Hg<sub>3</sub>CdTi<sub>4</sub>N<sub>8</sub> in P2<sub>1</sub>/m by ML-r2SCAN -> κ<sub>L</sub> (avg., isotopically pure, 300 K, r2SCAN-BTE) 3.6 W/(m K)
Al<sub>2</sub>BiSe<sub>4</sub> in P4/nnc by ML-r²SCAN+rVV10 -> κ<sub>L</sub> (avg., isotopically pure, 300 K, r2SCAN-BTE) 3.6 W/(m K)